Calculated results with some random noise added

Crystal & Space group & System & Method & Remark & Result \\
\hline
bixbyite yttrium oxide & - & Ge-Ca pair (Ge_Y–Ca_Y) & approximate HSE06 & - & donor ionization energy (1+/0) 4.58 eV \\
monoclinic hafnium oxide & P2₁/c & Zr-Sc pair (Zr_Hf–Sc_Hf) & approximate HSE06 & - & (0/1-) charge transition level below the CBM 4.65 eV \\
InGaZnO₄ (IGZO) & P2/m & vacancy-Sn pair (V_Ga–Sn_In), atomically ordered alloy & approximate HSE06 & Sn_In–v_Ga(+3) can rearrange into a lower defect; the host may rearrange around Sn_In–v_Ga(+3); Sn_In–v_Ga(+2) can rearrange into a lower defect; the host may rearrange around Sn_In–v_Ga(+2) & (3+/2+) charge transition level below the CBM 2.83 eV \\
alpha-gallium nitride & - & Ga vacancy (V_Ga) & approximate HSE06 & - & donor ionization energy (1+/0) 2.48 eV \\
bixbyite indium oxide & - & Mo-C pair (Mo_In–C_O) & approximate HSE06 & a level of C_O–Mo_In may be missing; at or just beyond a band edge in HSE06 & donor ionization energy (1+/0) -0.49 eV \\
diamond (carbon) & - & substitutional S dopant (S_C) & approximate HSE06 & - & (2+/1+) charge transition level below the CBM 2.96 eV \\
wurtzite AlN & P63mc & Ga on Al's site next to a vacancy of Al & approximate HSE06 & Ga_Al–v_Al can rearrange into a lower defect & (1-/2-) charge transition level below the CBM 3.37 eV \\
α-quartz SiO2 & P3221 & C on Si's site next to Hf on Si's site & approximate HSE06 & C_Si–Hf_Si can rearrange into a lower defect & donor ionization energy (1+/0) 6.96 eV \\
4H-silicon carbide & - & vacancy-Cl pair (V_Si–Cl_C) & approximate HSE06 & - & donor ionization energy (1+/0) 1.9 eV \\
m-zirconia & - & vacancy-Sr pair (V_O–Sr_Zr) & approximate HSE06 & at or just beyond a band edge in HSE06 & (2-/3-) charge transition level below the CBM -0.74 eV \\
MgO (magnesium oxide) & Fm3̄m & vacancy-Ga pair (V_O–Ga_Mg) & approximate HSE06 & - & (3+/2+) charge transition level below the CBM 4.46 eV \\
2H-WSe2 & P63/mmc & vacancy of W next to interstitial H & approximate HSE06 & - & (0/1-) charge transition level below the CBM 1.5 eV \\